Machine-learning estimates for materials that may not exist (not calculations)

Crystal & Space group & System & Method & Result \\
\hline
HfMnCu$_{2}$S$_{4}$ & Pc & - & ML-r2SCAN+rVV10 & isotopically pure average lattice thermal conductivity at 300 K (r2SCAN, BTE) 1.75 W/m·K \\
MoMnTi$_{2}$LuO$_{9}$ & Pnma & 300 K & ML-r2SCAN+U & κ$_{L}$ (isotopically pure) 2.89 W/m·K \\
Ni3WO6 & R-3 & temperature: 300 & ML-r2SCAN & isotopically pure average lattice thermal conductivity at 300 K (r2SCAN, BTE) 4.1 W/m·K \\
MgRu2O6 & P42/mnm & at 300 K & ML-r2SCAN & κ$_{L}$ (isotopically pure) 21.0 W/m·K \\
LaW2ClO7 & C2 & at 300 K & ML-r2SCAN+rVV10 & κ$_{L}$ (isotopically pure) 1.74 W/m·K \\
Zn$_{2}$BeMgSr$_{2}$O$_{6}$ & P$\bar{1}$ & - & ML-r2SCAN & isotopically pure average lattice thermal conductivity at 300 K (r2SCAN, BTE) 3.3 W/m·K \\
Cu$_{2}$Ga$_{10}$P$_{11}$N$_{29}$ & Cmcm & temperature: 300 & ML-r2SCAN & isotopically pure average lattice thermal conductivity at 300 K (r2SCAN, BTE) 8.8 W/m·K \\
AlRbCs$_{2}$F$_{6}$ & R$\bar{3}$m & 300 K & ML-r2SCAN & κ$_{L}$ (isotopically pure) 0.88 W/m·K \\
SnGa$_{3}$Al$_{4}$Sb$_{2}$Se$_{3}$O & C2/c & - & ML-r2SCAN+rVV10 & isotopically pure average lattice thermal conductivity at 300 K (r2SCAN, BTE) 6.8 W/m·K \\
CaLu2Se4 & Pnma & at 300 K & ML-r2SCAN+rVV10 & κ$_{L}$ (isotopically pure) 2.25 W/m·K \\
TiBe$_{2}$SiP$_{4}$ & I$\bar{4}$ & temperature: 300 & ML-r2SCAN & isotopically pure average lattice thermal conductivity at 300 K (r2SCAN, BTE) 61 W/m·K \\
ErSeO$_{3}$Cl & Cc & 300 K & ML-r2SCAN & κ$_{L}$ (isotopically pure) 1.72 W/m·K \\
InPtFeO$_{5}$ & R3m & 300 K & ML-r2SCAN+U & κ$_{L}$ (isotopically pure) 18.1 W/m·K \\
Sb$_{2}$Te$_{3}$ & P6$_{3}$mc & temperature: 300 & ML-r2SCAN+rVV10 & isotopically pure average lattice thermal conductivity at 300 K (r2SCAN, BTE) 1.37 W/m·K \\
Ge$_{2}$NbO$_{6}$ & P$\bar{1}$ & 300 K & ML-r2SCAN & κ$_{L}$ (isotopically pure) 6.1 W/m·K \\
Hg$_{3}$Te$_{2}$Cl$_{2}$ & I2$_{1}$3 & 300 K & ML-r2SCAN+rVV10 & κ$_{L}$ (isotopically pure) 0.48 W/m·K \\